Estimated by a model fitted to DFT

Within ML-r2SCAN+rVV10, face-centered cubic Ac(111) on hexagonal Sc₅Si₃(0001) is found to have an interfacial work of separation of 2 J/m².

Within ML-r2SCAN+rVV10, tetragonal NbRu(101) on hexagonal Cr₂AlC(10-10) is found to have an interfacial work of separation of 3.36 J/m².

Within ML-r2SCAN+rVV10, face-centered cubic Au(100) on tetragonal ZrH₂(101) is found to have an interfacial work of separation of 2.58 J/m².

Within ML-r2SCAN+rVV10, monoclinic InTaO₄(11-1) on cubic MgTe₂(100) is found to have an interfacial work of separation of 0.78 J/m².

Fm-3m TaC(100) on Pbcn W2C(111) was studied in ML-r2SCAN+rVV10, where its interfacial work of separation equals 3.21 J/m².

Fm-3m Rh(111) on F-43m InP(110) was studied in ML-r2SCAN+rVV10 (remark: this method failed a lab check: work of separation), where its interfacial work of separation equals 3.03 J/m².

Within ML-r2SCAN+rVV10, trigonal La₂O₂S(0001) on hexagonal MoS₂(0001) is found to have an interfacial work of separation of 0.45 J/m².

pyrochlore Bi₂Ir₂O₇(100) on t-ZrO₂(100) was studied in ML-r2SCAN+rVV10 (remark: this method failed a lab check: work of separation), where its interfacial work of separation equals 1.62 J/m².